# Values estimated by a neural network for real and hypothetical materials

## monoclinic HfPdSeS₂(20-1) surface (C2/m, No. 12), from the bulk band edges
ML-hybrid DFT (HSE06) results
ionization potential (IP): 6.16 eV

## Cs2Rb5GdAu6O8 (I4/mmm), (110) surface, from the bulk band edges
ML-DFT (r2SCAN) results
ionization potential (IP): 3.16 eV

## cubic NbCrBa₂O₆(110) surface (Fm-3m, No. 225), from the bulk band edges
ML-r2SCAN+U results
ionization potential (IP): 5.77 eV

## Cd2ZnAs4 (Pnma), (001) surface, from the bulk band edges
ML-r2SCAN+rVV10 results
ionization potential (IP): 4.65 eV

## trigonal Ag₃FrS₂(10-12) surface (P-3m1, No. 164), from the bulk band edges
ML-hybrid DFT (HSE06) results
ionization potential (IP): 5.40 eV

## CaFeF5 (P21/c), (001) surface, from the bulk band edges
ML-r2SCAN+U results
ionization potential (IP): 8.88 eV

## monoclinic NiTiO₄(010) surface (C2/m, No. 12), from the bulk band edges
ML-hybrid DFT (HSE06) results
ionization potential (IP): 8.07 eV

## triclinic MnMg₂AsO₆(010) surface (P1, No. 1), from the bulk band edges
ML-DFT (r2SCAN) results
ionization potential (IP): 5.74 eV

## CdSiAsP (I212121), (011) surface, from the bulk band edges
ML-DFT (r2SCAN) results
ionization potential (IP): 4.83 eV

## triclinic TaHo₆NaO₁₂(010) surface (P-1, No. 2), from the bulk band edges
ML-hybrid DFT (HSE06) results
remark: 4f levels left out
ionization potential (IP): 5.87 eV

## cubic BiK₃O₃(100) surface (P2₁3, No. 198), from the bulk band edges
ML-DFT (r2SCAN) results
ionization potential (IP): 3.74 eV

## orthorhombic YGd₃I₅Cl₆(123) surface (I222, No. 23), from the bulk band edges
ML-r2SCAN+rVV10 results
ionization potential (IP): 4.32 eV